ML-RPBE gives the (100) Hf4SiC2 surface in Cmcm an oxygen adsorption energy calculated with the RPBE functional of -2.97 eV.

an ML model of the study of adsorption in HSE06 (starting from r2SCAN's structures) predicts that the (010) SnNiLa surface in Pmmm has a COOH adsorption energy (HSE06) of -2.06 eV.

ML-r²SCAN predicts that the (0001) Nb2CaCN2 surface in P-3m1 has an Ead of N using r²SCAN of -0.03 eV.

an ML model of the study of adsorption in HSE06 (starting from r2SCAN's structures) predicts that the (110) W2Cr3O10 surface in P42nm has a H2O adsorption energy (HSE06) of -1.21 eV.

an ML model of the study of adsorption in HSE06+D4 (starting from r2SCAN's structures) gives the (130) AlCe3N surface in Cmcm a ΔE_ads of H (HSE06-D4) of -1.03 eV.

an ML model of the study of adsorption in HSE06 (starting from r2SCAN's structures) predicts that the (101) surface of BaHf9Ti27O16 in I-4 has a ΔE_H* (HSE06) of -1.32 eV.

ML-RPBE predicts that the (001) Cu9TaTi6 surface in P4/mmm has a hydrogen adsorption energy calculated with the RPBE functional of -0.40 eV.

an ML model of the study of adsorption in HSE06 (starting from r2SCAN's structures) gives the (110) Lu2ZnO4 surface in P-43n a ΔE_F* (HSE06) of 0.25 eV.